Surrogate-model predictions

According to ML-predicted HSE06, a C-for-Ti substitution adjacent to Na in an interstitial position in anatase TiO<sub>2</sub> (remark: shallow levels aren't counted) has a (+/2+) CTL above the VBM of 0.67 eV.
According to ML-predicted HSE06, a Si-for-Al substitution adjacent to a Sr-for-Al substitution in AlN has a binding energy E<sub>b</sub> (energy cost of separating the pair) for neutral defects of 5.15 eV.
According to surrogate HSE06, Cu in an interstitial position adjacent to F in an interstitial position in alpha-Al<sub>2</sub>O<sub>3</sub> has a binding energy E<sub>b</sub> (energy cost of separating the pair) for neutral defects of 6.66 eV.
According to ML-predicted HSE06, a C-for-Hf substitution adjacent to a Ta-for-Hf substitution in ferroelectric orthorhombic HfO<sub>2</sub> (remark: shallow levels aren't counted) has a (2−/−) CTL above the VBM of 4.79 eV.
According to ML-predicted HSE06, a Li-for-Sn substitution adjacent to a Si-for-Sn substitution in rutile SnO<sub>2</sub> [P4<sub>2</sub>/mnm] has a binding energy E<sub>b</sub> (energy cost of separating the pair) for Fermi energy at the conduction band edge of 0.42 eV.
According to surrogate HSE06, Zr interstitial migration in AlAs (charge state +4) has a migration barrier of 2.14 eV.
According to ML-estimated HSE06, a Nb-for-W substitution adjacent to a Si-for-Se substitution in 2H-WSe<sub>2</sub> has a binding energy E<sub>b</sub> (energy cost of separating the pair) for neutral defects of 0.18 eV.
At the ML-HSE06 level, As on O's site next to a vacancy of Mg in MgO [Fm-3m] shows a binding energy E<sub>b</sub> (energy cost of separating the pair) for As<sub>O</sub><sup>3+</sup> + V<sub>Mg</sub><sup>0</sup> → (As<sub>O</sub>-V<sub>Mg</sub>)<sup>3+</sup> of 6.07 eV.
According to estimated HSE06, an Y-for-Ga substitution adjacent to C in an interstitial position in GaN has a binding energy E<sub>b</sub> (energy cost of separating the pair) for Y<sub>Ga</sub><sup>0</sup> + C<sub>i</sub><sup>-</sup> → (Y<sub>Ga</sub>-C<sub>i</sub>)<sup>-</sup> of 0.53 eV.
According to ML-predicted HSE06, a Be-for-In substitution adjacent to a Ti-for-In substitution in bixbyite In<sub>2</sub>O<sub>3</sub> (remark: shallow levels aren't counted) has a (0/+) CTL above the VBM of 0.86 eV.
According to estimated HSE06, a Re-for-Si substitution adjacent to a vacancy on the Si sublattice in HfSiO<sub>4</sub> [I4<sub>1</sub>/amd] (remark: shallow levels aren't counted) has a (−/2+) CTL above the VBM of 2.21 eV.
According to ML-estimated HSE06, diffusion of Be-site Ti via Be vacancies in BeO [P6<sub>3</sub>mc] (wurtzite, charge state 0) has a migration barrier of 2.29 eV.
At the estimated HSE06 level, an Ag-for-Zn substitution adjacent to a Cu-for-Zn substitution in ZnO (remark: shallow levels aren't counted) shows a (0/+) CTL above the VBM of 0.27 eV.
According to ML-estimated HSE06, Si on C's site next to a vacancy of C in 4H-SiC [P63mc] has a binding energy E<sub>b</sub> (energy cost of separating the pair) for neutral defects of 1.21 eV.
At the ML-HSE06 level, Ge on Ga's site next to a vacancy of O in InGaZnO4 [P2/m] (an ordered alloy) shows a binding energy E<sub>b</sub> (energy cost of separating the pair) for Ge<sub>Ga</sub><sup>+</sup> + V<sub>O</sub><sup>0</sup> → (Ge<sub>Ga</sub>-V<sub>O</sub>)<sup>+</sup> of 0.27 eV.
According to ML-HSE06, Mn on Zr's site next to Ti on Zr's site in monoclinic ZrO2 [P21/c] (remark: shallow levels aren't counted) has a (2−/−) CTL above the VBM of 2.84 eV.